Estimated by a model fitted to DFT

## P63/mmc Hf2S(0001) on R-3m RbTmS2(10-14)
ML-predicted r²SCAN+rVV10 results
remark: this method failed a lab check: work of separation
work of separation: 1.91 J/m²

## Pnma Ni3B(001) on Pm-3m Po(100)
ML-predicted r²SCAN+rVV10 results
work of separation: 2.03 J/m²

## P-3m1 TiTe2(0001) on R-3m PtTe(0001)
ML-predicted r²SCAN+rVV10 results
work of separation: 0.5 J/m²

## Co$_2$MnSi(111) [Fm$\bar{3}$m]/Hf(10$\bar{1}$0) [P6$_3$/mmc]
ML-predicted r²SCAN+rVV10 results
work of separation: 4.57 J/m²

## Os(0001) on ZnTiO3(0001) (ilmenite structure)
ML-predicted r²SCAN+rVV10 results
remark: this method failed a lab check: a work of adhesion's change between two substrates
work of separation: 1.29 J/m²

## Co(110) [Fm$\bar{3}$m]/LaBi(100) [Fm$\bar{3}$m]
ML-predicted r²SCAN+rVV10 results
work of separation: 2.05 J/m²

## TaB$_2$(10$\bar{1}$1) [P6/mmm]/CrN(100) [Fm$\bar{3}$m]
ML-predicted r²SCAN+rVV10 results
remark: this method failed a lab check: work of separation
work of separation: 1.74 J/m²

## BaO(110) covered by Al(001)
ML-predicted r²SCAN+rVV10 results
remark: this method failed a lab check: a work of adhesion's change between two substrates
work of separation: 1.45 J/m²